Rough figures, taken from calculations and perturbed at random

[approximate HSE06] 3C-SiC, single B atom replacing C and a single Al atom replacing Si on neighbouring sites: location of ε(-1/-2) above the valence band edge = 2.26 eV